These calculated values have been blurred a little, so none is exact.

Within approximate DFT-HSE06, the binding energy (positive if they attract) (between neutral defects) for Fe_Ga–Beᵢ in hexagonal gallium nitride comes to about 2.44 eV.
Our approximate DFT-HSE06 estimate of the metastable transition level above valence band (+5/+4) for N on O's site next to interstitial Cu in alpha-Al2O3 (R-3c) (remark: N_O–Cu_i(+5) may not be converged) is about 0.5 eV.
The entry for C on O's site next to interstitial H in HfZrO4 (Pc, an ordered alloy) records the approximate DFT-HSE06 metastable transition level above valence band (+1/0) as 3.2 eV.
The segregation energy (from the interior of AlN) obtained with approximate DFT-HSE06 for Fe in place of Al or Ga at the interface of AlN on GaN(0001) (2.85×10¹⁴ per cm²) is -0.05 eV.
The table lists the approximate DFT-r2SCAN lowest energy found relative to the nearest pair (charge -2, 3.64 Å apart) for Be_Al–C_N in wurtzite aluminum nitride as about -0.47 eV.
Property: migration barrier (in all three dimensions); system: interstitial silver diffusion in ordered zinc-blende InGaAs₂ (q=+1); approximate DFT-r2SCAN value: 0.00 eV.
The approximate DFT-HSE06 data give the binding energy (positive if they attract) (between neutral defects) for As_Ge–Si_Ge in argutite (germanium dioxide) as 0.21 eV.
